Surrogate-model predictions

We ran ML-r²SCAN+rVV10 on Zr(0001) grown on Sn(100) and found that its work per unit area to separate the interface into two free surfaces is 3.17 J/m^2. When W$_{2}$C(101) grown on KNO$_{3}$(11$\bar{2}$0) is calculated with ML-r²SCAN+rVV10 (remark: this method failed a lab check: work of separation), the work per unit area to separate the interface into two free surfaces is 1.4 J/m^2. We ran ML-r²SCAN+rVV10 on YGe(111) grown on TiAl$_{3}$(101) and found that its work per unit area to separate the interface into two free surfaces is 2.31 J/m^2. When Pm-3m YPt3(100) on Pnnm InS(010) is calculated with ML-r²SCAN+rVV10 (remark: this method failed a lab check: work of separation), the work per unit area to separate the interface into two free surfaces is 2.26 J/m^2.